Estimated by a model fitted to DFT

At the surrogate HSE06 level, a nearest-neighbor O_F–Si_Ca pair in alpha-calcium difluoride shows an E_bind for O_F^- + Si_Ca^0 ⇌ (O_F-Si_Ca)^- (energy released on pairing) of 0.95 eV.
According to ML-HSE06, a nearest-neighbor P_O–O_i pair in low quartz (silicon dioxide) (remark: shallow levels aren't counted) has a (3-/-) thermodynamic transition level above the valence band edge of 6.51 eV.
At the ML-estimated HSE06 level, a nearest-neighbor Ti_La–V_O pair in hexagonal lanthanum(III) oxide shows an E_bind for Ti_La^+ + V_O^+ ⇌ (Ti_La-V_O)^2+ (energy released on pairing) of 0.4 eV.
According to ML-predicted r²SCAN, Cl migration by the interstitial mechanism in Ge [Fd-3m] (diamond-cubic, charge -1) has a migration barrier of 1.14 eV.
At the ML-HSE06 level, chromium hopping between interstitial positions in zinc-blende boron nitride [F-43m] (neutral charge state) shows a migration barrier of 2.33 eV.
At the ML-r²SCAN level, cobalt hopping between interstitial positions in orthorhombic disilicon dinitride oxide [Cmc21] (2+ charge state) shows a migration barrier of 0.39 eV.
At the surrogate HSE06 level, a nearest-neighbor Sb_Si–Na_i pair in elemental silicon (Si) shows an E_bind for Sb_Si^+ + Na_i^+ ⇌ (Sb_Si-Na_i)^2+ (energy released on pairing) of -0.39 eV.
At the ML-predicted r²SCAN level, Br migration by the vacancy mechanism in ZrSiO4 [I41/amd] (zircon-type, on O's site, paired with a vacancy of O, charge -1) shows a migration barrier of 4.25 eV.
At the ML-HSE06 level, Al on Si's site next to Zr on Si's site in 4H-SiC [P63mc] shows an E_bind for neutral defects (energy released on pairing) of -0.12 eV.
According to ML-HSE06, a nearest-neighbor Nb_Y–Si_Y pair in cubic yttrium(III) oxide (remark: shallow levels aren't counted) has a (-/+) thermodynamic transition level above the valence band edge of 4.65 eV.
At the ML-estimated HSE06 level, Sn on Si's site next to Zr on Si's site in beta-Si3N4 [P63/m] shows an E_bind for neutral defects (energy released on pairing) of -0.09 eV.
According to estimated HSE06, a nearest-neighbor Si_Zn–Sn_Ga pair in indium gallium zinc oxide (InGaZnO4) [P2/m] (an ordered alloy) has an E_bind for Si_Zn^2+ + Sn_Ga^+ ⇌ (Si_Zn-Sn_Ga)^3+ (energy released on pairing) of -0.67 eV.
At the ML-predicted HSE06 level, silver hopping between interstitial positions in monoclinic zirconium oxide [P21/c] (neutral charge state) shows a migration barrier of 2.01 eV.
At the ML-predicted HSE06 level, V_O-mediated Cl_O diffusion in θ-aluminium oxide [C2/m] (1- charge state) shows a migration barrier of 4.86 eV.
At the surrogate HSE06 level, interstitial F next to interstitial Mn in HfSiO4 [I41/amd] shows an E_bind for F_i^- + Mn_i^0 ⇌ (F_i-Mn_i)^- (energy released on pairing) of 0.35 eV.
At the ML-estimated HSE06 level, In on Cu's site next to a vacancy of Cu in Cu2O [Pn-3m] shows an E_bind for In_Cu^+ + V_Cu^- ⇌ (In_Cu-V_Cu)^0 (energy released on pairing) of 0.88 eV.
According to surrogate HSE06, Zr migration by the vacancy mechanism in BeO [P63mc] (wurtzite, on Be's site, paired with a vacancy of Be, charge 0) has a migration barrier of 2.5 eV.
According to ML-r²SCAN, V_As-mediated Te_As diffusion in gallium(III) arsenide (GaAs) (4+ charge state) has a migration barrier of 2.2 eV.
According to ML-predicted HSE06, a nearest-neighbor C_Zn–Na_i pair in zinc(II) oxide (ZnO) (remark: shallow levels aren't counted) has a (0/+) thermodynamic transition level above the valence band edge of 2.49 eV.
According to surrogate HSE06, a nearest-neighbor Be_Hf–O_i pair in ferroelectric orthorhombic hafnium dioxide has an E_bind for Be_Hf^+ + O_i^0 ⇌ (Be_Hf-O_i)^+ (energy released on pairing) of 2.06 eV.
According to ML-r²SCAN, S migration by the interstitial mechanism in GeO2 [P42/mnm] (rutile, charge +2) has a migration barrier of 1.47 eV.
According to surrogate HSE06, a nearest-neighbor Mo_Ga–Te_N pair in gallium(III) nitride (GaN) has an E_bind for Mo_Ga^3+ + Te_N^+ ⇌ (Mo_Ga-Te_N)^4+ (energy released on pairing) of -1.38 eV.
According to ML-estimated HSE06, In on Ga's site next to Na on Ga's site in beta-Ga2O3 [C2/m] (remark: shallow levels aren't counted) has a (0/+) thermodynamic transition level above the valence band edge of 0.62 eV.
At the estimated r²SCAN level, Re migration by the vacancy mechanism in TaC [Fm-3m] (rock-salt, on C's site, paired with a vacancy of C) shows a migration barrier of 4.31 eV.